A machine-learned model estimated all of the following values to approximate the stated functional; they are not calculations or measurements. Some random noise has been added.

This section concerns the Au (001)/Pd₂Si (112̄1) interface after the addition of an amount of Zr equivalent to 0.20 ML (remark: this method has passed no lab check, and failed one on pairs that react), whose impurity-modified work of separation in ML-r2SCAN+rVV10 is 2.6 J m⁻².
The ML-r2SCAN meta-GGA functional places the work of separation (relaxed separated slabs minus the joined interface, per unit area, with the impurity on its preferred side) for the Cr (110)-on-KCl (110) interface carrying 5.5 atoms/nm² of Mn (remark: not checked against measurements) at 0.49 J m⁻².
With the ML-r2SCAN+rVV10 functional, the relaxed separation work (lower of the values for leaving the impurity on the film or on the substrate) for TiN (001) in contact with zinc blende-structured SiC (110) across an interface containing Al at a dose of 6.5e14 cm^-2 (remark: this method failed its lab check) works out to about 1.60 J m⁻².
Here the relaxed film-substrate work of separation for Al (001)/VN (001) with O at an areal density of 4.0 nm^-2 between film and substrate (remark: this method has passed no lab check, and failed one on pairs that react) is given by ML-r2SCAN+rVV10 as 1.3 J m⁻².
The ML-r2SCAN+rVV10 relaxed work of separation for Ba (110)/MgSiN₂ (100) with N at a coverage of 1/2 ML between film and substrate (remark: this method failed its lab check) is about 2.0 J m⁻².
The ML-r2SCAN meta-GGA data give the work of separation (relaxed, with the impurity staying on whichever surface gives the lower energy) for Pt (001) on β-silicon nitride-structured Si₃N₄ (0001) with 8.0e14 atoms/cm² of H trapped beneath the film (remark: not checked against measurements) as about 1.1 J m⁻².
Result for the Ta (110)/MoN (101̄0) stack with 2/3 ML of S between the layers (remark: this method has passed no lab check, and failed one on pairs that react), ML-r2SCAN+rVV10 level, relaxed work of separation (impurity left on the energetically preferred surface): 0.8 J m⁻².
As for the Ru (0001)/V-terminated VB₂ (0001) boundary decorated with H impurities at 3.7e14 cm⁻² (remark: this method has passed no lab check, and failed one on pairs that react), the interfacial work of separation with ML-r2SCAN+rVV10 comes out at about 5.2 J m⁻².
